Machine-learning estimates, not calculations

{"formula": "hexagonal AuSn(0001)/tetragonal HfH2(101) interface", "xc": "estimated r2SCAN+rVV10", "work of separation [J m-2]": 2.09}
{"formula": "hexagonal YCu5(10-10)/tetragonal AgTcO4(001) interface", "xc": "estimated r2SCAN+rVV10", "remark": "this method failed a lab check: work of separation", "work of separation [J m-2]": 3.25}
{"formula": "cubic LuPd(110)/tetragonal ZrAl3(001) interface", "xc": "estimated r2SCAN+rVV10", "work of separation [J m-2]": 2.68}
{"formula": "cubic YPt2(110)/cubic ZnTe(110) interface", "xc": "estimated r2SCAN+rVV10", "remark": "this method failed a lab check: work of separation", "work of separation [J m-2]": 1.25}
{"formula": "I-42d ZnCN2(110) on C2/c BiO2(111)", "xc": "estimated r2SCAN+rVV10", "work of separation [J m-2]": 0.7}
{"formula": "P63/mmc Tc(10-10) on P63/mmc MoSe2(0001)", "xc": "estimated r2SCAN+rVV10", "remark": "this method failed a lab check: work of separation", "work of separation [J m-2]": 1.42}
{"formula": "orthorhombic ScAlO3(100)/rhombohedral Ba3W2O9(01-12) interface", "xc": "estimated r2SCAN+rVV10", "work of separation [J m-2]": 0.93}
{"formula": "rhombohedral GaF3(0001)/hexagonal LaSeF(0001) interface", "xc": "estimated r2SCAN+rVV10", "work of separation [J m-2]": 1.49}